A fitted model's guesses for materials that may not exist (not first-principles results):

amorphous yttrium calcium oxynitride (Ca/(Y+Ca) = 0.39, N/(N+O) = 0.05)
functional: ML-r2SCAN+rVV10
remark: a learned potential made the glass
density ρ: 4.28 g/cc

a-Zr$_{0.67}$Sn$_{0.16}$Y$_{0.12}$La$_{0.05}$O$_{1.915}$
functional: ML-r2SCAN+rVV10
remark: a learned potential made the glass
density ρ: 5.67 g/cc

amorphous Hf58Al29Ti13 oxide
functional: ML-r2SCAN+rVV10
remark: a learned potential made the glass
density ρ: 7.35 g/cc

a-Ti$_{0.77}$Te$_{0.23}$O$_2$
functional: ML-r2SCAN+rVV10
remark: a learned potential made the glass
density ρ: 4.34 g/cc

amorphous Ti45Hf30Lu25 oxynitride with 19% N
functional: ML-r2SCAN+rVV10
remark: a learned potential made the glass
density ρ: 7.30 g/cc

a-Sb$_{0.12}$Te$_{0.71}$Se$_{0.1}$S$_{0.07}$
functional: ML-r2SCAN+rVV10
remark: a learned potential made the glass
density ρ: 5.54 g/cc

amorphous aluminum zirconium hafnium oxynitride (Zr/(Al+Zr+Hf) = 0.11, Hf/(Al+Zr+Hf) = 0.07, N/(N+O) = 0.53)
functional: ML-r2SCAN+rVV10
remark: a learned potential made the glass
density ρ: 4.08 g/cc

amorphous Al92Ni8 oxynitride with 37% N
functional: ML-r2SCAN+rVV10
remark: a learned potential made the glass
density ρ: 3.25 g/cc

Fe$_{0.81}$Sr$_{0.16}$Ni$_{0.03}$ metallic glass
functional: ML-DFT (r2SCAN)
remark: a learned potential made the glass
density ρ: 6.12 g/cc

amorphous silicon lanthanum oxynitride (La/(Si+La) = 0.06, N/(N+O) = 0.26)
functional: ML-r2SCAN+rVV10
remark: a learned potential made the glass
density ρ: 2.78 g/cc

amorphous Ge29Sn27P31S13
functional: ML-r2SCAN+rVV10
remark: a learned potential made the glass
density ρ: 4.70 g/cc

amorphous In63Ga22Hf15 oxide
functional: ML-r2SCAN+rVV10
remark: a learned potential made the glass
density ρ: 6.99 g/cc

amorphous silicon aluminum oxynitride (Al/(Si+Al) = 0.12, N/(N+O) = 0.8)
functional: ML-r2SCAN+rVV10
remark: a learned potential made the glass
density ρ: 2.97 g/cc

a-Ga$_{0.22}$Sb$_{0.38}$Te$_{0.35}$Se$_{0.05}$
functional: ML-r2SCAN+rVV10
remark: a learned potential made the glass
density ρ: 5.69 g/cc

amorphous Hf88Al12 oxynitride with 45% N
functional: ML-r2SCAN+rVV10
remark: a learned potential made the glass
density ρ: 9.46 g/cc

a-Sb$_{0.23}$P$_{0.14}$Te$_{0.41}$S$_{0.22}$
functional: ML-r2SCAN+rVV10
remark: a learned potential made the glass
density ρ: 4.86 g/cc

a-Hf$_{0.69}$Zr$_{0.22}$Ta$_{0.09}$O$_{2.045}$
functional: ML-r2SCAN+rVV10
remark: a learned potential made the glass
density ρ: 8.53 g/cc

amorphous In54P36S10
functional: ML-r2SCAN+rVV10
remark: a learned potential made the glass
density ρ: 5.59 g/cc

amorphous Ag35Ga30Ba30Hf5 oxide
functional: ML-r2SCAN+rVV10
remark: a learned potential made the glass
density ρ: 6.20 g/cc

a-Ge$_{0.25}$Si$_{0.13}$As$_{0.26}$Se$_{0.36}$
functional: ML-r2SCAN+rVV10
remark: a learned potential made the glass
density ρ: 4.33 g/cc

amorphous Fe55La45 oxide
functional: ML-r2SCAN+rVV10
remark: a learned potential made the glass
density ρ: 5.84 g/cc

a-Ge$_{0.23}$Te$_{0.19}$S$_{0.58}$
functional: ML-r2SCAN+rVV10
remark: a learned potential made the glass
density ρ: 3.32 g/cc

amorphous Sn67Ti33 oxide
functional: ML-r2SCAN+rVV10
remark: a learned potential made the glass
density ρ: 5.79 g/cc

a-As$_{0.49}$Te$_{0.39}$Se$_{0.12}$
functional: ML-r2SCAN+rVV10
remark: a learned potential made the glass
density ρ: 5.15 g/cc